Properties predicted by machine learning for real and hypothetical materials (not calculations):

ScBe$_4$AlAg$_2$S$_8$ (I$\bar{4}$), at 300 K by ML-r2SCAN+rVV10 -> lattice thermal conductivity in 100 nm grains 1.83 W/(m K)
Cr$_2$CuAg$_2$GeS$_6$ (Ima2), at 300 K by ML-r2SCAN+rVV10 -> lattice thermal conductivity in 100 nm grains 0.98 W/(m K)